Machine-learning estimates, not calculations

Compound  Symmetry  Case  Functional  Remark  Result
polar orthorhombic HfO2  -  complex of the La_Hf substitutional defect and one Hf atom in an interstitial position at nearest-neighbour separation  ML-predicted HSE06  shallow levels aren't counted  energy of the +1/0 transition above the valence band top 4.72 eV
alpha-quartz SiO2  P3221  Ga on the Si site paired with substitutional Na on the Si sublattice  estimated HSE06  shallow levels aren't counted  thermodynamic charge transition level (+1/0) from the valence band 1.45 eV